Machine-learning estimates, not calculations

ML-r2SCAN+rVV10 gives the I4/mcm Mo5Ge3(101)/P-6m2 WN(0001) interface a work of separation of 5.5 J/m².
ML-r2SCAN+rVV10 predicts that the Mo2C(101) (ζ-Fe2N structure)/Al(111) interface (remark: this method has passed no lab check, and failed one on pairs that react) has a work of separation of 3.4 J/m².
ML-r2SCAN+rVV10 predicts that the R-3m B13C2(0001)/P63/mmc TaS2(0001) interface has a work of separation of 2.2 J/m².
ML-r2SCAN+rVV10 predicts that the Fm-3m NdSe(100)/P-31c Ti6O(0001) interface has a work of separation of 2.2 J/m².